Machine-learning estimates, not calculations

At the ML-estimated r2SCAN+rVV10 level, P-6m2 MoP(10-10) on R3m MoS2(0001) (remark: this method failed a lab check: work of separation) shows a work of separation per unit area of 0.37 J/m^2.

According to ML-estimated r2SCAN+rVV10, hexagonal La(0001)/fcc Co(100) has a work of separation per unit area of 3.39 J/m^2.